Q: What does ML-r²SCAN+rVV10 with HSE06 band edges give for the TaN(100)/Bi2Se3 monolayer contact (remark: this method failed a lab check)?
A: The electron injection barrier is -0.76 eV.

Q: What does ML-r2SCAN give for a (010) slab of orthorhombic Ti8AlTl2GeC4 (space group Fmm2, #42)?
A: The surface formation energy is 1.12 J m⁻².

Q: What does ML-r²SCAN+rVV10 give for the (10-1) surface of C6H12N2O6As2Zn2 (space group P21/c) (from the bulk band edges)?
A: The IP is 6.54 eV.

Q: What does ML-r²SCAN with HSE06 band edges give for a Ti2In5/Si(100) Schottky junction, with interfacial Cl (remark: this method failed a lab check)?
A: The electron injection barrier is 0.43 eV.

Q: What does ML-r²SCAN+rVV10 give for the (0001) surface of Nb4As15S5 (space group P-6)?
A: The surface formation energy is 0.17 J m⁻².

Q: What does ML-r²SCAN+rVV10 give for amorphous Sr-Nb-O (cation ratio Sr:Nb = 50:50) (remark: a learned potential made the glass)?
A: The Young's modulus E is 59 GPa.

Q: What does an ML model of the study of adsorption in HSE06+D4 (starting from r²SCAN's structures) give for a (0001) slab of trigonal Sb2Hf2Ta2N3 (space group P-3m1, #164)?
A: The H* adsorption energy ΔE_ads (hybrid DFT, HSE06+D4) is 0.40 eV.

Q: What does ML-r²SCAN with hybrid band edges give for the a-Be2Ti2Te5/4H-SiC heterojunction (remark: a learned potential made the glass; this method failed a lab check)?
A: The conduction-edge offset (Be2Ti2Te5 minus 4H-SiC) is 0.45 eV.